Machine-learning estimates, not calculations

formula	method	remark	W_sep [J/m^2]
CaCd2P2 (0001) with an Ag2BaS2 (0001) overlayer	ML-r2SCAN+rVV10	-	1.31
Be (0001) with a V3S (101) overlayer	ML-r2SCAN+rVV10	-	3.09
Hf3Ge2 (110) with a Bi2Ir2O7 (110) overlayer	ML-r2SCAN+rVV10	-	4.46
C-ended WC (0001)–Co (0001) interface	ML-r2SCAN+rVV10	this method has passed no lab check, and failed one on pairs that react	6.31
tetragonal zirconia-type ZrO2 (101)–K (110) interface	ML-r2SCAN+rVV10	this method failed a lab check: a work of adhesion's change between two substrates	0.59
P213 CoSi(100) on P4/mmm CuAu(101)	ML-r2SCAN+rVV10	-	2.85
P-6m2 WN(10-12) on F-43m TmNiSb(100)	ML-r2SCAN+rVV10	this method failed a lab check: work of separation	3.25
AgCoO2 (0001) with a TiN (100) overlayer	ML-r2SCAN+rVV10	this method failed a lab check: work of separation	1.22
ZnSiAs2 (110) with a CuAlSe2 (110) overlayer	ML-r2SCAN+rVV10	-	1.38
ScAl3 (100) with a HfB2 (10-11) overlayer	ML-r2SCAN+rVV10	-	3.14
Im-3m Fe(100) on P63/mmc CuS(0001)	ML-r2SCAN+rVV10	-	3.21
Co2MnAl (100) with a Cu3Au (100) overlayer	ML-r2SCAN+rVV10	-	3.54
P63/mmc Sr(10-11) on P63/mmc Mg(0001)	ML-r2SCAN+rVV10	-	1.05
KSnAs (10-10) with a β-MoTe2 (001) overlayer	ML-r2SCAN+rVV10	this method failed a lab check: work of separation	0.45
TaB (010) with a Hf5Ge3 (10-10) overlayer	ML-r2SCAN+rVV10	-	4.94
DyCl3 (001) with a Mo2C (101) overlayer	ML-r2SCAN+rVV10	this method failed a lab check: work of separation	1.04
Cr (110) with a LaRh (010) overlayer	ML-r2SCAN+rVV10	-	2.6
Pm-3m Cu3Au(111) on Fm-3m Ag(111)	ML-r2SCAN+rVV10	-	2.44
TlCl (110) with a MgB2 (0001) overlayer	ML-r2SCAN+rVV10	this method failed a lab check: work of separation	0.72
Pt3Si (11-1) with a NbSi2 (0001) overlayer	ML-r2SCAN+rVV10	-	3.94
RbI (100) with an IrO2 (110) overlayer	ML-r2SCAN+rVV10	this method failed a lab check: work of separation	0.8
YNiSb (110) with a Na3As (0001) overlayer	ML-r2SCAN+rVV10	-	1
Ba3SiO5 (112) with a TiSi (110) overlayer	ML-r2SCAN+rVV10	this method failed a lab check: work of separation	1.16
HfSe3 (001) with an YB12 (110) overlayer	ML-r2SCAN+rVV10	this method failed a lab check: work of separation	1.32
Pm-3m TiIr3(100) on Fm-3m CaO(100)	ML-r2SCAN+rVV10	this method failed a lab check: work of separation	1.06
ZrTe (10-10) with an InTe (111) overlayer	ML-r2SCAN+rVV10	-	0.56
Ca2V2O7 (101) with a BaNiF6 (10-10) overlayer	ML-r2SCAN+rVV10	-	0.81
Mo5Si3 (101) with a PrMg (111) overlayer	ML-r2SCAN+rVV10	-	3.03
BaNiF6 (11-20) with a NbAs2 (20-1) overlayer	ML-r2SCAN+rVV10	this method failed a lab check: work of separation	1.23
P63/mmc Ti(0001) on Pm-3m LaPd3(110)	ML-r2SCAN+rVV10	-	4.1
BaGeO3 (001) with a Bi2O2Se (112) overlayer	ML-r2SCAN+rVV10	-	0.79
K (110) with a NiGe (101) overlayer	ML-r2SCAN+rVV10	-	1.19